Estimates, from a fitted model

fwiw the ML-estimated Debye temperature of Ba<sub>2</sub>Ti<sub>2</sub>P<sub>2</sub>OF<sub>2</sub> is 273 kelvins
ML-estimated Debye temperature of PPbSe<sub>2</sub> is 150 K at RT.
Example 2.3. Ti<sub>3</sub>Al<sub>0.59</sub>Ga<sub>0.41</sub> has an ML-estimated Debye temperature Θ_D of 470 K.
Subject: Ti<sub>4</sub>ZnCu<sub>3</sub>O<sub>12</sub> ML-estimated Debye temperature
Hi, the value is 650 K.
Here, CeAlPb has an ML-estimated Debye θ of 227 kelvin.
It is well established that the ML-estimated characteristic Debye temperature of tricalcium tellurate (Ca<sub>3</sub>TeO<sub>6</sub>) is 604 K.
The ML-estimated θ_D exhibited by Mo2As2O11 is 401 kelvins.
The standard ML-estimated Debye temperature θ_D of Tm<sub>4</sub>RuPt is 185 K.